Ag1 Ni2 S4 V1 (space group P-42m, No. 111) was studied in ML-DFT-r2SCAN, where its estimated band gap equals 0.0 eV. Within ML-DFT-r2SCAN, In1 N3 Nd1 V1 (space group P4/mmm, No. 123) (remark: 4f levels left out) is found to have an estimated band gap of 0.0 eV.